orthorhombic RaCeO₃(011) [Imma, No. 74] | ML-r2SCAN | ionization energy: 4.44 eV
orthorhombic BaZnSe₂(010) [Pmn2₁, No. 31] | ML-r²SCAN+rVV10 | ionization energy: 4.94 eV
Pd3WO6 [C2/c], (110) surface | ML-r²SCAN+rVV10 | ionization energy: 5.80 eV
hexagonal Zr₇Si₂SnO₁₉(101̄0) [P6̄2m, No. 189] | ML-r2SCAN | ionization energy: 6.14 eV
orthorhombic CuZn₃O₄(010) [Pmc2₁, No. 26] | ML-r2SCAN | ionization energy: 5.56 eV
GaZrF7 [Cmme], (110) surface | ML-r2SCAN | ionization energy: 10.27 eV
Nd2NiO4 [P42/ncm], (102) surface | ML-r²SCAN+U (remark: 4f levels left out) | ionization energy: 4.81 eV
trigonal Mg₆Ca₂NiO₉(101̄3) [P3̄m1, No. 164] | ML-r2SCAN | ionization energy: 4.06 eV
orthorhombic Tl₂SnI₄(110) [Cmmm, No. 65] | ML-r2SCAN | ionization energy: 5.47 eV
hexagonal TlCl₂(0001) [P6₃/mmc, No. 194] | ML-r²SCAN+D4 | ionization energy: 7.33 eV
orthorhombic Tm₂W₃O₁₂(010) [Pba2, No. 32] | ML-r²SCAN+U (remark: 4f levels left out) | ionization energy: 8.55 eV
orthorhombic LiBa₂Zn₂N₃(131) [Cmcm, No. 63] | ML-r2SCAN | ionization energy: 2.58 eV
monoclinic Mg₄Ti₃O₁₀(101) [C2, No. 5] | ML-r2SCAN | ionization energy: 6.53 eV
orthorhombic RaSrGa₄O₈(010) [Imm2, No. 44] | ML-r2SCAN | ionization energy: 5.76 eV
orthorhombic MgSi₂O₅(110) [Cmcm, No. 63] | ML-r2SCAN | ionization energy: 7.03 eV
monoclinic SnSb₃As(132) [Cc, No. 9] | ML-r²SCAN+D4 | ionization energy: 4.66 eV
rhombohedral CuRhS₂(112̄0) [R3m, No. 160] | ML-r²SCAN+rVV10 | ionization energy: 5.35 eV
orthorhombic MgZn₂Te₃(100) [Imm2, No. 44] | ML-r²SCAN+rVV10 | ionization energy: 5.72 eV
MgTiN2 [Pmc21], (110) surface | ML-r²SCAN+rVV10 | ionization energy: 4.75 eV
monoclinic CuPuGe₂Se₆(261̄) [C2, No. 5] | ML-r²SCAN+rVV10 | ionization energy: 5.38 eV
orthorhombic Ti₃SnO₈(110) [Cmmm, No. 65] | ML-r2SCAN | ionization energy: 7.94 eV
monoclinic HgBe₇Te₈(201̄) [Cm, No. 8] | ML-r²SCAN+rVV10 | ionization energy: 5.37 eV
monoclinic Na₂Mn₃Ge₂O₉(201̄) [C2/c, No. 15] | ML-r²SCAN+U | ionization energy: 4.63 eV
tetragonal YOF(101) [P4/nmm, No. 129] | ML-r²SCAN+D4 | ionization energy: 6.20 eV
rhombohedral K₂RbAu₃I₆(011̄1) [R3̄m, No. 166] | ML-r²SCAN+rVV10 | ionization energy: 5.83 eV
monoclinic SrMgBeZnO₄(001) [Cm, No. 8] | ML-r2SCAN | ionization energy: 4.51 eV
trigonal Ge₃As₂P₂(101̄1) [P3₂21, No. 154] | ML-r2SCAN | ionization energy: 5.26 eV
FrCsAu2O2 [I4/mmm], (110) surface | ML-r2SCAN | ionization energy: 2.99 eV
monoclinic Be₄GeN₄(201) [Cm, No. 8] | ML-r2SCAN | ionization energy: 5.47 eV
trigonal BSe(0001) [P3̄c1, No. 165] | ML-r²SCAN+rVV10 | ionization energy: 5.44 eV
monoclinic BaAgInP₂(111̄) [C2/m, No. 12] | ML-r2SCAN | ionization energy: 3.73 eV
monoclinic Ca₂Cd(BO₃)₂(201̄) [C2/c, No. 15] | ML-r2SCAN | ionization energy: 5.61 eV